ML-DFT (r2SCAN) gives EuWBO6 [P21/c] an effective mass (holes) of 7.0 m0.

ML-DFT (r2SCAN) predicts that ZnSnTeO6 [P-31c] has an effective mass (holes) of 4.2 m0.

ML-r²SCAN+rVV10 predicts that Rb4AsBr3 [P21] has an effective mass (holes) of 5.0 m0.

ML-r²SCAN+U predicts that Na2MgPt2O6 [C2/m] has an effective mass (holes) of 3.3 m0.

ML-r²SCAN+U+rVV10 predicts that K2CrBrCl3 [Aea2] has an effective mass (holes) of 2.22 m0.

ML-DFT (r2SCAN) predicts that Cs8Rb2Pu3Re3O24 [Im-3m] has an effective mass (holes) of 7.2 m0.

ML-r²SCAN+rVV10 predicts that C6H6Cl2O [P21/c] has an effective mass (holes) of 7.3 m0.

ML-DFT (r2SCAN) gives Mn7TiO16 [P-1] an effective mass (holes) of 6.9 m0.

ML-DFT (r2SCAN) predicts that MgZnCd2Hg2O6 [P-1] has an effective mass (holes) of 1.90 m0.

ML-r²SCAN+rVV10 predicts that ScGaAuCl4F3 [Cm] has an effective mass (holes) of 2.42 m0.

ML-DFT (r2SCAN) predicts that NaLaO(SO4) [P-3] has an effective mass (holes) of 3.5 m0.

ML-DFT (r2SCAN) gives Cs3LiBe2H8 [P-3m1] an effective mass (holes) of 1.97 m0.

ML-DFT (r2SCAN) gives Li2Lu4ZnPbO12 [I-42m] an effective mass (holes) of 2.76 m0.

ML-r²SCAN+rVV10 gives Cd2InSbTe2 [Pmn21] an effective mass (holes) of 0.44 m0.

ML-DFT (r2SCAN) gives Ba3CuNb2O9 [P2] an effective mass (holes) of 2.35 m0.

ML-DFT (r2SCAN) gives Mg3ZnO4 [Cm] an effective mass (holes) of 2.89 m0.